Properties predicted by machine learning for real and hypothetical materials

Calculations on LaAlO3 (10−10) with a CuZn (110) overlayer with ML-r2SCAN+rVV10 with HSE06 band edges yield an n-type barrier height of 1.9 eV.
With ML-DD-RSH-CAM, we obtain for Fe on K's site in K2Al2As2O7 (space group P-3m1) (remark: further charges may be stable) a (0/−) charge transition level above the VBM of 6.7 eV.